Properties predicted by machine learning (not first-principles results)

We ran ML-r2SCAN+rVV10 with HSE06 band edges on hexagonal PtSn (10-11) on cubic SiC2N4 (100), fit 2 (remark: this method failed a lab check) and found that its ΦBn is 3.58 eV. When zirconium-hafnium-boron metallic glass (72 at.% Zr, 12 at.% Hf and 16 at.% B) is calculated with ML-r2SCAN (remark: a learned potential made the glass; the modulus is about 15% above a fully relaxed glass's), the Young's modulus E is 81 GPa. When Ba5Er2Ga2ZrO13 (space group P6_3/mmc, #194) is calculated with ML-r2SCAN, the effective mass of electrons is 0.64 m0. When the junction between AlAsP (P fraction 0.375) and Al0.1875Ga0.8125As0.75Sb0.25, pseudomorphic on GaSb(001) is calculated with ML-HSE06 + SOC (remark: this method failed a lab check), the barrier height for holes going from the first layer to the second layer is -0.61 eV. When a-Ca35.7Al16O25.6N22.7 is calculated with ML-r2SCAN (remark: a learned potential made the glass), the static relative permittivity is 14.1. We ran ML-r2SCAN+U on Sr2Au2O5 (space group I4_1/amd, #141) and found that its modulus of elasticity in shear is 31.3 GPa. When cubic YB12 (111) on rhombohedral Al2O3 (0001), fit 3 is calculated with ML-r2SCAN+rVV10 with HSE06 band edges (remark: this method failed a lab check), the ΦBn is 4.64 eV. We ran ML-r2SCAN with HSE06 band edges on a selenium-on-tellurium antisite defect in Mg2TeSe (space group I-42d, #122) (Δμ at the growth limit of lowest defect ΔHf) (remark: further charges may be stable) and found that its defect formation energy at mid-gap is 0.08 eV.